## AlAs(001)/HfNi2Ga interface
ML-r2SCAN results
interface energy: 0.70 J/m²

## InGaAs2(110)/TiB interface
ML-r2SCAN results
interface energy: 1.20 J/m²

## ZnSe(001)/Zn interface
ML-r2SCAN results
interface energy: 0.60 J/m²

## AlSb(110)/TaNi3 interface
ML-r2SCAN results
interface energy: 0.74 J/m²

## CdS(10-10)/Ta2Co interface
ML-r2SCAN results
interface energy: 0.40 J/m²

## SiGe(001)/TiGa3 interface
ML-r2SCAN results
interface energy: 1.08 J/m²

## AlGaAs2(001)/Lu interface
ML-r2SCAN results
interface energy: -2.65 J/m²

## 6H-SiC(0001)/VPd3 interface
ML-r2SCAN results
interface energy: 0.92 J/m²